amorphous Al51Ta28Hf21 oxide / ML-r2SCAN+rVV10 (remark: a learned potential made the glass) / Young's modulus of elasticity: 133 GPa
Al$_3$Au$_2$CeGeSr [Pmma] / ML-r²SCAN / predicted VBM–CBM gap: 0.00 eV
Ag$_2$BaF$_8$Ge [P2/m] / ML-r²SCAN (remark: without LO-TO splitting) / top zone-centre optical mode: 603 1/cm
AlSb(111)A/trigonal SiO$_2$(01-11) interface / ML-r2SCAN+rVV10 (remark: this method failed a lab check) / work of interfacial separation: 1.48 J/m2
AlCu$_3$Li$_8$Si$_4$ [P-43m] / ML-r²SCAN / predicted VBM–CBM gap: 0.00 eV
GeLaNRh$_2$ [Cmcm] / ML-r²SCAN / intrinsic resistivity at 300 K: 44.4 micro-ohm cm
elemental ruthenium (Ru) [P6$_3$/mmc], isolated Hf impurity / ML-r²SCAN / solution energy relative to the elemental solute: -0.52 eV
Ge$_3$Se$_2$Te [Cmcm] / ML-HSE06 + spin-orbit coupling / effective mass of electrons: 0.166 mₑ
a-Te-Ge-Si-Se (22 at.% Ge, 16 at.% Si and 6 at.% Se, balance Te) / ML-r2SCAN+rVV10 (remark: a learned potential made the glass) / energy of formation ΔE$_f$: 0.01 eV atom⁻¹
TiAlFe6Si5Ge5 [I4122], (112) surface / an ML model of the study of adsorption in HSE06+D4 (starting from r2SCAN's structures) / adsorption energy of hydrogen from HSE06 with the D4 dispersion correction: -0.60 eV
F$_6$Na$_2$PbS [R3] / ML-r²SCAN / effective mass of electrons: 2.05 mₑ
Ba2WO2N2 [P21/c], O vacancy / ML-DD-RSH-CAM (remark: further charges may be stable) / (+1/0) CTL above the VBM: 2.88 eV
Cr dissolved in Cu at 500 K / ML-r²SCAN / Gibbs free energy of grain boundary segregation: -0.31 eV
stannous selenide (SnSe) [Pnma], (101) surface / ML-r2SCAN+D4 / surface energy σ: 0.28 J/m2
O$_3$Pb$_2$Ti [Pm] / ML-r2SCAN+U (remark: without LO-TO splitting) / top zone-centre optical mode: 674 1/cm
GeO$_6$TiW [Cc] / ML-r2SCANh (remark: without LO-TO splitting) / top zone-centre optical mode: 912 1/cm